Estimates, from a fitted model

# ML-estimated bandgap [eV]; ML-estimated thermal conductivity [W m⁻¹ K⁻¹]
Ca0.999Sn0.001Se is 4.19 10.0
Sr₂.₇Ca₀.₃MnRuO₇ is 0.91 1.82
LiI₀.₂₅N₀.₇₅O₃ is 4.03 1.24
Mg0.51Zn0.49Se is 3.37 4.97
BaAgCS₃ is 2.94 0.66
Rb₆Sn₃As₂O₁₄ is 3.90 1.63
RbAl₃P₂S₁₀ is 3.45 1.31
Na3CaMnN3 is 1.02 3.55
KNdTe₂IrS₂ is 0.92 3.97
Zn₀.₅₅Hg₀.₄₅S is 1.76 1.34
BaNd₂Te₄ is 1.43 1.03
YbMn₁.₉Zn₀.₁Bi₂ is 0.17 2.61
GdTm₂O₄F is 5.85 2.30
NaTa₃(TeO₆)₂ is 4.09 1.52
K₃Ta₁.₅Nb₀.₅AsSe₁₁ is 1.48 0.64
Ba2.8Ca1.2Fe4O11 is 1.81 2.69